Machine-learning estimates, not calculations

According to ML-predicted r²SCAN+rVV10, potassium tantalate (110) (cubic perovskite type) covered by iridium(111) (remark: this method failed a lab check: a work of adhesion's change between two substrates) has a W_sep of 1.03 J m-2.

At the ML-predicted r²SCAN+rVV10 level, magnesium hydride (110) (P4₂/mnm)/germanium dioxide (110) (P4₂/mnm) shows a W_sep of 2.2 J m-2.

At the ML-predicted r²SCAN+rVV10 level, Im-3m K(110) on R-3m Bi2Te2S(0001) (remark: this method failed a lab check: work of separation) shows a W_sep of 0.89 J m-2.

According to ML-predicted r²SCAN+rVV10, PrPt₂(100) (Fd3̄m)/titanium aluminide (001) (P4/mmm) has a W_sep of 4.28 J m-2.